Estimates, from a fitted model

ML-estimated linear thermal expansivity [10⁻⁶/K]
Al2.01SiO4.43F1.16H0.84 | 7.4
La6Mg23 | 17
BaCS3 [Pnma] | 24
AlVCr2C2 | 11
Ti3GaC2 | 9
Pt23C6 | 8
Ga1.1Fe0.9O3 | 9
Mn0.4Ir1.6N0.658In0.262 | 7.3
Cd2Fe2C7 | 9
La2Ga4Ir5 | 9
Fe2C0.27N0.6175O0.0325 [P-31m] | 17
BaBeFeSi2O7 | 7.6
Na0.94Ti0.35Ni0.65O2 | 13
Ti2AlC0.4N0.6 | 8
Fe0.59Rh1.41 | 10
Ti2AlC0.56N0.44 | 8
Zr3SnO8 | 6.2
Ta5Sb3 | 9
GdN3O9 | 23
SbBr2 | 32
NbP2 | 6.8
Ti3Si0.69Ge0.31C2 | 9
Sn2In2O7 | 9
Ta2Hg2C3O13 | 9
Rb3Ta2Tl2F15 | 26
Rb3GaSe3 | 27
Sr6Sc2Ga4O15 [C2] | 9
YbO6 | 22
Ag2S2O7 | 19
Sr3HfI2F8 | 21
In4SiC4 | 10
Ba3CuN2O | 15